Estimates for ideal, clean interfaces

1. Al(100)/Ta2O5(100) junction: estimated r²SCAN+rVV10 (remark: this method failed a lab check: work of separation) work of separation (WoS) 0.91 J/m^2
2. I4/mcm CuAl2(211) on Fm-3m Pb(100): estimated r²SCAN+rVV10 work of separation (WoS) 1.31 J/m^2
3. FeAl6(111)/InBi(001) junction: estimated r²SCAN+rVV10 work of separation (WoS) 0.87 J/m^2
4. NiSb(10-10)/TiC(100) junction: estimated r²SCAN+rVV10 work of separation (WoS) 1 J/m^2
5. Pt(100)/LaRh(010) junction: estimated r²SCAN+rVV10 work of separation (WoS) 3.79 J/m^2
6. Fm-3m ThN(110) on P63mc AlN(11-20): estimated r²SCAN+rVV10 (remark: this method failed a lab check: work of separation) work of separation (WoS) 1.68 J/m^2
7. AgGaSe2(101)/Ba3MgNb2O9(10-12) junction: estimated r²SCAN+rVV10 work of separation (WoS) 1.01 J/m^2
8. CuGaSe2(101)/InP(110) junction: estimated r²SCAN+rVV10 work of separation (WoS) 0.86 J/m^2
9. Zr(10-10)/MgI2(0001) junction: estimated r²SCAN+rVV10 (remark: this method failed a lab check: work of separation) work of separation (WoS) 0.55 J/m^2
10. A15 W(110)/ScAlO3(001) junction: estimated r²SCAN+rVV10 (remark: this method failed a lab check: work of separation) work of separation (WoS) 2.53 J/m^2
11. HfRu(111)/RuB2(110) junction: estimated r²SCAN+rVV10 work of separation (WoS) 4.46 J/m^2
12. Au(001) coating on MgB2(10−11) (aluminium diboride type): estimated r²SCAN+rVV10 (remark: this method has passed no lab check, and failed one on pairs that react) interfacial cleavage energy 2.53 J/m^2